Surrogate-model predictions

Formula & Symmetry & Case & Functional & Result \\
\hline
HfZrO4 & Pc & Ca on Zr's site next to P on O's site, an ordered alloy & ML-estimated HSE06 hybrid DFT & binding energy (energy cost of separating the pair) for Ca$_\text{Zr}$′′ + P$_\text{O}$′ -> (Ca$_\text{Zr}$-P$_\text{O}$)′′′ -0.4 eV \\
beta-Ga2O3 & C2/m & In on Ga's site next to interstitial vanadium (V, which isn't a vacancy) & ML-estimated HSE06 hybrid DFT & binding energy (energy cost of separating the pair) for Fermi energy at mid-gap 0 eV \\
baddeleyite (ZrO$_2$) & - & As-Cu pair (As$_\text{O}$–Cu$_\text{i}$) & estimated HSE06 hybrid DFT & binding energy (energy cost of separating the pair) for Fermi energy at mid-gap 0.97 eV \\
4H-SiC & P63mc & Pt on C's site next to Pt on Si's site & ML-predicted HSE06 hybrid DFT & binding energy (energy cost of separating the pair) for Pt$_\text{C}^{••}$ + Pt$_\text{Si}^{•}$ -> (Pt$_\text{C}$-Pt$_\text{Si}$)$^{•••}$ 1.86 eV \\
α-Ge & - & Na-Na pair (Na$_\text{i}$–Na$_\text{i}$) & surrogate HSE06 hybrid DFT & binding energy (energy cost of separating the pair) for Na$_\text{i}^{•}$ + Na$_\text{i}^{•}$ + 2 e⁻ -> (Na$_\text{i}$-Na$_\text{i}$)$^{×}$ -0.01 eV \\
alpha-Al$_2$O$_3$ & R$\bar{3}$c & Y-F pair (Y$_\text{Al}$–F$_\text{i}$) & ML-HSE06 hybrid DFT & binding energy (energy cost of separating the pair) for neutral defects 0.72 eV \\
monoclinic HfO$_2$ & P2$_1$/c & Ta-C pair (Ta$_\text{Hf}$–C$_\text{i}$) & ML-HSE06 hybrid DFT & binding energy (energy cost of separating the pair) for Fermi energy at the conduction band edge 0.18 eV \\
zinc-blende GaAs & F$\bar{4}$3m & Ta-N pair (Ta$_\text{Ga}$–N$_\text{i}$) & ML-predicted HSE06 hybrid DFT & binding energy (energy cost of separating the pair) for Fermi energy at the conduction band edge 0.71 eV \\
zircon-type ZrSiO$_4$ & - & La-Li pair (La$_\text{Zr}$–Li$_\text{Si}$) & estimated HSE06 hybrid DFT & binding energy (energy cost of separating the pair) for neutral defects 1.52 eV \\
wurtzite AlN & - & As-C pair (As$_\text{N}$–C$_\text{Al}$) & surrogate HSE06 hybrid DFT & binding energy (energy cost of separating the pair) for As$_\text{N}^{•••}$ + C$_\text{Al}^{•}$ -> (As$_\text{N}$-C$_\text{Al}$)$^{••••}$ 1.55 eV \\
diamond cubic Si & Fd-3m & Pt on Si's site next to interstitial Be & ML-predicted HSE06 hybrid DFT & binding energy (energy cost of separating the pair) for Pt$_\text{Si}^{×}$ + Be$_\text{i}^{×}$ -> (Pt$_\text{Si}$-Be$_\text{i}$)$^{×}$ 1.22 eV \\
tetragonal SrTiO3 & I4/mcm & Fe on Sr's site next to Zn on Sr's site & ML-HSE06 hybrid DFT & binding energy (energy cost of separating the pair) for Fe$_\text{Sr}^{•}$ + Zn$_\text{Sr}^{•}$ -> (Fe$_\text{Sr}$-Zn$_\text{Sr}$)$^{••}$ 0.14 eV \\